{"formula": "La3Si6N11", "sg": "#100", "xc": "ML-DFT-r2SCAN", "longitudinal piezoelectric g constant maximised over direction [mV m/N]": 47}
{"formula": "potassium strontium carbonate fluoride", "sg": "#187", "xc": "ML-DFT-r2SCAN", "longitudinal piezoelectric g constant maximised over direction [mV m/N]": 85}
{"formula": "BaCaTeSe", "sg": "#160", "xc": "ML-r2SCAN+rVV10 and r2SCAN", "longitudinal piezoelectric g constant maximised over direction [mV m/N]": 14}
{"formula": "Ag6Se2SO12", "sg": "P321", "xc": "ML-DFT-r2SCAN", "longitudinal piezoelectric g constant maximised over direction [mV m/N]": 91}
{"formula": "In7RhTiO8 (indium rhodium titanium oxide)", "sg": "#216", "xc": "ML-DFT-r2SCAN", "longitudinal piezoelectric g constant maximised over direction [mV m/N]": 40}
{"formula": "Ca2SiB2O7", "sg": "#113", "xc": "ML-DFT-r2SCAN", "longitudinal piezoelectric g constant maximised over direction [mV m/N]": 12}
{"formula": "InSbTe3", "sg": "#160", "xc": "ML-r2SCAN+rVV10 and r2SCAN", "longitudinal piezoelectric g constant maximised over direction [mV m/N]": 164}
{"formula": "DySnHgBiO6", "sg": "#6", "xc": "ML-DFT-r2SCAN", "longitudinal piezoelectric g constant maximised over direction [mV m/N]": 30}
{"formula": "Ba2CaAg3As3 (barium calcium silver arsenide)", "sg": "#186", "xc": "ML-r2SCAN+rVV10 and r2SCAN", "longitudinal piezoelectric g constant maximised over direction [mV m/N]": 10}
{"formula": "Zr2Pt2GaSb (zirconium platinum gallium antimonide)", "sg": "#122", "xc": "ML-DFT-r2SCAN", "longitudinal piezoelectric g constant maximised over direction [mV m/N]": 7}
{"formula": "Cd2HgTe3 (cadmium mercury telluride)", "sg": "#9", "xc": "ML-r2SCAN+rVV10 and r2SCAN", "longitudinal piezoelectric g constant maximised over direction [mV m/N]": 22}
{"formula": "AgBiGe2F8", "sg": "#97", "xc": "ML-r2SCAN and HSE06", "longitudinal piezoelectric g constant maximised over direction [mV m/N]": 81}
{"formula": "AgIn3P2Te2", "sg": "#115", "xc": "ML-r2SCAN+rVV10 and r2SCAN", "longitudinal piezoelectric g constant maximised over direction [mV m/N]": 14}
{"formula": "Mg4HgTe5 (magnesium mercury telluride)", "sg": "#186", "xc": "ML-r2SCAN+rVV10 and r2SCAN", "longitudinal piezoelectric g constant maximised over direction [mV m/N]": 76}
{"formula": "Na6CeZr3Al4O17", "sg": "P1", "xc": "ML-DFT-r2SCAN", "longitudinal piezoelectric g constant maximised over direction [mV m/N]": 31}
{"formula": "Sr2Si5N8", "sg": "#9", "xc": "ML-DFT-r2SCAN", "longitudinal piezoelectric g constant maximised over direction [mV m/N]": 9}